crystal & symmetry & method & birefringence δ \\
\hline
CaRuSO6 & P-31c & ML-hybrid DFT (HSE06) & 0.514 \\
Rb2CuCl4 (rubidium tetrachlorocuprate(II)) & #123 & ML-hybrid DFT (HSE06) & 0.107 \\
BaNaCeTe3 & #149 & ML-r2SCAN and r2SCAN+rVV10 & 0.073 \\
Ba4Hf2ReTcN10 & #62 & ML-r2SCAN, of the electrons alone, at long wavelengths & 0.161 \\
NaAuF5 & #2 & ML-hybrid DFT (HSE06) & 0.278 \\
ordered CdTe0.75S0.25 & #31 & ML-hybrid DFT (HSE06) & 0.020 \\
Sr3(BO3)Sb & #9 & ML-DFT (r2SCAN) & 0.107 \\
Lu3Ga5S12 & #230 & ML-DFT (r2SCAN) & 0.000 \\
Ca5(SbO4)3F & P-1 & ML-hybrid DFT (HSE06) & 0.020 \\
BaAg2SiS3Se & #1 & ML-hybrid DFT (HSE06) & 0.177 \\
C4H5SrO6 & #4 & ML-hybrid DFT (HSE06) & 0.049 \\
CsRb3Cr2O8 & #156 & ML-hybrid DFT (HSE06) & 0.014 \\
Sr2NdRhO5 & #4 & ML-DFT (r2SCAN) & 0.195 \\
ordered ZnTe0.75Se0.25 & #115 & ML-DFT (r2SCAN) & 0.007 \\
SbOF3 & #19 & ML-DFT (r2SCAN) & 0.054 \\
La3GaO6 & #36 & ML-hybrid DFT (HSE06) & 0.025 \\
BaLa2TiN4 & Cmcm & ML-hybrid DFT (HSE06) & 0.076 \\
Ga2CrSbO8 & #65 & ML-hybrid DFT (HSE06) & 0.523 \\
K4Ra3CaHf6IrO22 & #29 & ML-hybrid DFT (HSE06) & 0.090 \\
HfSnO4 & #65 & ML-hybrid DFT (HSE06) & 0.116 \\
SrSnGe3O9 & P-6c2 & ML-hybrid DFT (HSE06) & 0.014 \\
Mg2SiSe4 & #40 & ML-hybrid DFT (HSE06) & 0.103 \\
Al4Sn3O12 & P1 & ML-DFT (r2SCAN) & 0.040 \\
Na4P2O6 & #12 & ML-DFT (r2SCAN) & 0.021 \\
Sr2CoPbO6 & Fm-3m & ML-hybrid DFT (HSE06) & 0.011 \\
CaBi2O4 & #227 & ML-HSE06, of the electrons alone, at long wavelengths & 0.003 \\
Bi3Rh3S5 & #215 & ML-HSE06, of the electrons alone, at long wavelengths & 0.000 \\
HfBr4 (hafnium(IV) bromide) & #13 & ML-r2SCAN and r2SCAN+rVV10 & 0.132 \\
Ag4TiS4 & I-42m & ML-DFT (r2SCAN) & 0.087 \\
ordered Mg0.2Cd0.8Se & #82 & ML-r2SCAN and r2SCAN+rVV10 & 0.003 \\
KSr7Bi3Te3 & #146 & ML-r2SCAN+rVV10 and PBEsol+U & 0.027 \\
CsRbH2SeS & I4/m & ML-hybrid DFT (HSE06) & 0.053 \\